Nb₃Te(100) on K₃As(0001) by ML-r2SCAN+rVV10 with HSE06 band edges (remark: this method failed a lab check) => n-type barrier height -0.3 eV
Zn(0001) on Mg₂Sn(111) by ML-r2SCAN+rVV10 with HSE06 band edges (remark: this method failed a lab check) => n-type barrier height 0.1 eV
Zr₂Si(001) on NiO(100) by ML-r2SCAN+rVV10 with HSE06 band edges (remark: this method failed a lab check) => n-type barrier height 2.2 eV
NbSe₂(0001) on AlO₂H(100) by ML-r2SCAN+rVV10 with HSE06 band edges (remark: this method failed a lab check) => n-type barrier height 5.4 eV
P63/mcm Ta5N6(10-10) on P-31m BaSb2O6(11-20) by ML-r2SCAN+rVV10 with HSE06 band edges (remark: this method failed a lab check) => n-type barrier height 0.6 eV
HoTl(100) on CuGaTe₂(110) by ML-r2SCAN+rVV10 with HSE06 band edges (remark: this method failed a lab check; 4f levels left out) => n-type barrier height 0.6 eV
PtCoO₂(0001) on AlO₂H(100) by ML-r2SCAN+rVV10 with HSE06 band edges (remark: this method failed a lab check) => n-type barrier height 3.5 eV
TaO₂(100) on CuInSe₂(110) by ML-r2SCAN+rVV10 with HSE06 band edges (remark: this method failed a lab check) => n-type barrier height -0.2 eV
VN(100) on HgF₂(111) by ML-r2SCAN+rVV10 with HSE06 band edges (remark: this method failed a lab check) => n-type barrier height -0.2 eV
Ti₃O(101̄0) on HfO₂(010) [Pbca] by ML-r2SCAN+rVV10 with HSE06 band edges (remark: this method failed a lab check) => n-type barrier height 1.2 eV
Nb₅Se₄(110) on AlGaN₂(110) [wurtzite (10-10)], coincidence cell 2 by ML-r2SCAN+rVV10 with HSE06 band edges (remark: this method failed a lab check) => n-type barrier height 1.9 eV
Al(111) on ZnO(101̄0) by ML-r2SCAN+rVV10 with HSE06 band edges (remark: this method failed a lab check) => n-type barrier height -0.1 eV